Zr2Sc6Os2PtRh (space group P1) by ML-r2SCAN → intraband plasma frequency 2.52 eV
Ta3CoN (space group Cmcm) by ML-r2SCAN → intraband plasma frequency 2.76 eV